Estimates for ideal, clean interfaces

Crystal & Method & Remark & Work of separation [J/m²] \\
\hline
PtSn(10$\bar{1}$0)/Co$_2$MnGe(110) & estimated r2SCAN+rVV10 & - & 2.57 \\
YPd$_3$(100)/MgTa$_2$O$_6$(100) & estimated r2SCAN+rVV10 & this method failed a lab check: work of separation & 1.42 \\
BaAg$_5$(10$\bar{1}$0)/W$_2$B(211) & estimated r2SCAN+rVV10 & - & 2.34 \\
Fm-3m NbN(100) on Cmcm SnSe(010) & estimated r2SCAN+rVV10 & this method failed a lab check: work of separation & 1.22 \\
film of Pt$_3$Sn(111) on YB$_2$(10$\bar{1}$1) & estimated r2SCAN+rVV10 & this method has passed no lab check, and failed one on pairs that react & 3.24 \\
RbI(110)/CdF$_2$(110) & estimated r2SCAN+rVV10 & - & 0.54 \\
TiRu(111)/CaF$_2$(111) & estimated r2SCAN+rVV10 & this method failed a lab check: work of separation & 0.86 \\
ScAs(100)/Sr$_2$Sn(001) & estimated r2SCAN+rVV10 & this method failed a lab check: work of separation & 0.83 \\
film of CuPd(110) on MoSi$_2$(110) & estimated r2SCAN+rVV10 & this method has passed no lab check, and failed one on pairs that react & 3.83 \\
Sr$_2$Sn(001)/MnO$_2$(101) & estimated r2SCAN+rVV10 & - & 2.56 \\
Sr$_2$NBr(0001)/Bi$_2$O$_2$Te(112) & estimated r2SCAN+rVV10 & - & 0.39 \\
Pnma YScO3(100) on I41/a SrMoO4(001) & estimated r2SCAN+rVV10 & - & 1.2 \\
AgMg(110) on Ta2B(101) (CuAl2 structure) & estimated r2SCAN+rVV10 & this method has passed no lab check, and failed one on pairs that react & 2.8 \\
Al(111)/GaP(111)A & estimated r2SCAN+rVV10 & this method failed a lab check: work of separation & 1.54 \\
Y$_2$C(0001)/SrMg$_2$N$_2$(10$\bar{1}$1) & estimated r2SCAN+rVV10 & this method failed a lab check: work of separation & 0.78 \\
Pnma GeS(100) on P63mc CdS(11-20) & estimated r2SCAN+rVV10 & - & 0.31 \\
Cr$_3$C(011)/NiSi$_2$(110) & estimated r2SCAN+rVV10 & - & 4.1 \\
film of Ti(0001) on RuO$_2$(110) & estimated r2SCAN+rVV10 & this method has passed no lab check, and failed one on pairs that react & 7.17 \\
Sc$_2$Se$_3$(001)/CuInS$_2$(110) & estimated r2SCAN+rVV10 & - & 1.18 \\
Ag$_3$Sn(001)/ScSi(001) & estimated r2SCAN+rVV10 & - & 1.66 \\
Pm-3n Cr3Si(100) on Fd-3m ZnRh2O4(100) & estimated r2SCAN+rVV10 & this method failed a lab check: work of separation & 4.69 \\
Cd(0001)/SrAs(10$\bar{1}$0) & estimated r2SCAN+rVV10 & this method failed a lab check: work of separation & 1.01 \\
In(001)/AlF$_3$(01$\bar{1}$2) & estimated r2SCAN+rVV10 & this method failed a lab check: work of separation & 0.21 \\
film of Ni(001) on Bi$_2$O$_3$($\bar{1}$01) & estimated r2SCAN+rVV10 & this method failed a lab check: a work of adhesion's change between two substrates & 1.41 \\
FeSi(100)/Cu$_2$CdSiTe$_4$(001) & estimated r2SCAN+rVV10 & - & 1.79 \\
film of AgMg(110) on SnO2-terminated BaSnO$_3$(001) & estimated r2SCAN+rVV10 & this method failed a lab check: a work of adhesion's change between two substrates & 2.07 \\
V$_3$B$_2$(100)/TiRe(100) & estimated r2SCAN+rVV10 & - & 7.14 \\
I4/mcm V5Si3(101) on Cmc21 Si2N2O(110) & estimated r2SCAN+rVV10 & this method failed a lab check: work of separation & 2.74 \\
NiS(11$\bar{2}$0)/Pb(100) & estimated r2SCAN+rVV10 & - & 1.03 \\
P63/mcm Hf5Ge3(0001) on P-3m1 BaMg2As2(0001) & estimated r2SCAN+rVV10 & this method failed a lab check: work of separation & 2.29 \\
film of Rh(111) on V-terminated VB$_2$(0001) & estimated r2SCAN+rVV10 & this method has passed no lab check, and failed one on pairs that react & 6.19 \\
NbAs(001)/CoPt(001) & estimated r2SCAN+rVV10 & - & 4.57 \\